Gd2GeB2O8 (No. 60) by ML-DFT-r2SCAN → longitudinal wave velocity 6.5 km/s